# Properties predicted by machine learning

Nb2WO8 (space group P1), F-on-O substitution (F_O), at the chemical potential limit most favorable to the defect by ML-r2SCAN with HSE06 band edges (remark: further charges may be stable) → formation energy with Fermi level in mid gap -1.05 eV
Bi2O2Se (space group C2/c), S-on-O substitution (S_O), at the chemical potential limit most favorable to the defect by ML-r2SCAN+rVV10 with HSE06 band edges (remark: further charges may be stable) → formation energy with Fermi level in mid gap 1.47 eV
Ti(IO3)4 (space group P-1), Cl on O's site, in the growth that favours it most by ML-r2SCAN with HSE06 band edges (remark: further charges may be stable) → formation energy with Fermi level in mid gap 1.67 eV
Cu2MgGeS2Se2 (space group C2), Ge vacancy, in the growth that favours it most by ML-r2SCAN+rVV10 with HSE06 band edges (remark: further charges may be stable) → formation energy with Fermi level in mid gap 3.60 eV
ScNbO3 (space group P-1), Br at an interstitial site (Br_i) by an ML model of the study of a defect (r2SCAN, against HSE06's band edges, with one trapped carrier's self-interaction removed) (remark: further charges may be stable) → defect's formation energy in mid-gap, under the growth that favours it 4.65 eV
InAsO4 (space group Cmcm), In vacancy, in the growth that favours it most by ML-r2SCAN with HSE06 band edges (remark: further charges may be stable) → formation energy with Fermi level in mid gap 5.74 eV
BaSbO2Cl (space group Cmcm), S-on-Cl substitution (S_Cl), at the chemical potential limit most favorable to the defect by ML-r2SCAN with HSE06 band edges (remark: further charges may be stable) → formation energy with Fermi level in mid gap 0.24 eV
Zn4(P2S6)3 (space group C2/m), Au-on-S substitution (Au_S), at the chemical potential limit most favorable to the defect by ML-r2SCAN+rVV10 with HSE06 band edges (remark: further charges may be stable) → formation energy with Fermi level in mid gap 1.62 eV
Lu3AlO6 (space group Cmc21), F on O's site, in the growth that favours it most by ML-r2SCAN with HSE06 band edges (remark: further charges may be stable) → formation energy with Fermi level in mid gap -0.68 eV
YSc5N6 (space group C2/m), Co on Sc's site by an ML model of the study of a defect (r2SCAN, against HSE06's band edges) (remark: further charges may be stable) → defect's formation energy in mid-gap, under the growth that favours it 2.69 eV
Sr2SeO3N (space group Pnma), N on the O site (N_O), at the chemical potential limit most favorable to the defect by ML-r2SCAN with HSE06 band edges (remark: further charges may be stable) → formation energy with Fermi level in mid gap 2.71 eV
HgGaSbTe (space group R3m), N at an interstitial site (N_i) by an ML model of the study of a defect (r2SCAN+rVV10, against HSE06's band edges) (remark: further charges may be stable) → defect's formation energy in mid-gap, under the growth that favours it 3.64 eV